These notes report only estimates from a machine-learned model of what the named methods would give, not calculations or measurements. Some random noise has been added.

For reference, the surrogate r2SCAN+rVV10 interfacial work of separation for the NiAl(110)/TiO2-ended SrTiO3(001) (cubic perovskite structure) interface with B at 6.6 atoms per nm² (remark: this method failed a lab check: a work of adhesion's change between two substrates) is 2.3 J/m².
The neutral-pair binding energy (positive when the pair is more stable than its separate neutral parts) that surrogate HSE06 assigns to the first-neighbour pair formed by Zn on the Ge sublattice and the Na_Ge substitutional defect in SiGe (F-43m) is about 0.8 eV.
Within surrogate HSE06, the defect binding energy (pair and separate parts all uncharged, positive means bound) for an extra Co atom between lattice sites trapped at the V_In defect in In2O3 (Ia-3) comes to 8.3 eV.
Our surrogate HSE06 estimate of the defect binding energy (pair and separate parts all uncharged, positive means bound) for the first-neighbour pair formed by the Sn-on-Si substitution and a single Ba atom replacing Si in Si (Fd-3m) is about 0.15 eV.
[surrogate HSE06] The incremental interstitial binding energy for the complex formed when an interstitial Ag atom joins the vacancy-centred Se3V cluster in silicon (remark: all defects neutral) is about 3.0 eV.
According to surrogate HSE06, the binding energy (energy released when two neutral defects form a neutral pair) for one Y atom in place of a host Zn atom immediately neighbouring the Br_S substitutional defect in ZnS equals 0.09 eV.
Question: For O substituting for N and the H_N substitutional defect in adjacent positions in the bulk hexagonal BN lattice, what is the pair stabilization energy (energy saved by combining two neutral defects into a neutral complex) in surrogate HSE06? Answer: 3.8 eV.
System: an overlayer of Tl(0001) on ruthenium diboride-type OsB2(110) with 5.2 Cl atoms per square nanometre at the buried interface (remark: not checked against measurements); functional: surrogate r2SCAN; work of separation (relaxed, with the impurity staying on whichever surface gives the lower energy): 0.4 J/m².
Next is an empty W lattice site in the first coordination shell of vanadium substituting for W in bulk 2H-WSe2, where surrogate HSE06 puts the neutral-pair binding energy at -0.1 eV.
Evaluating the pair binding energy (neutral charge states, negative if unbound) for one Mn atom in an interstitial position directly beside the Cu_W substitutional defect in WSe2 (P63/mmc) with surrogate HSE06 gives 3.8 eV.
With surrogate r2SCAN, the dopant segregation energy (best interface site relative to the semiconductor interior, negative if the interface is preferred) for an interface between Yb and Ge(110) containing interstitial Hf (remark: an idealized interface) is -3.06 eV.
Surrogate r2SCAN predicts the segregation energy (best interface site versus semiconductor bulk, negative values favour pile-up) for the LaSi/Ge(001) heterointerface hosting the Pt_i defect (remark: an idealized interface) to be -2.9 eV.
Q: What is the surrogate r2SCAN best-site segregation energy for a substitutional B atom at an interface site in the BaGe6/Si(110) stack (remark: an idealized interface)? A: -0.7 eV.
For SiGe, ordered as zinc blende (the real alloy is random) containing a single Pd interstitial and the La-on-Ge substitution as nearest neighbours, the binding energy (separated minus paired, all defects neutral) at the surrogate HSE06 level of theory is 2.4 eV.
If surrogate r2SCAN is used for the H_i defect placed at the MoN-on-Si(110) interface (remark: an idealized interface), the resulting segregation energy is -1.39 eV.
Within surrogate HSE06, the pairing energy (isolated neutral defects minus neutral pair, positive if bound) for the 1NN complex of one Na atom in an interstitial position with the Si monovacancy in SiGe, ordered as zinc blende (the real alloy is random) comes to about 2.0 eV.
Turning to In(101) on SrO(001) (rock salt structure) with a sheet density of 3.4e14 Cl atoms per cm² where the two meet (remark: not checked against measurements), the surrogate r2SCAN relaxed adhesion energy (work per area to split the interface, minimized over which surface keeps the impurity) amounts to 0.52 J/m2.
